formula, space group, method, volume-normalized absorption cross section of a small nanosphere in water (700–1350 nm) [μm²/μm³]
orthorhombic FeIrAu2, Amm2, ML-r²SCAN, 3.6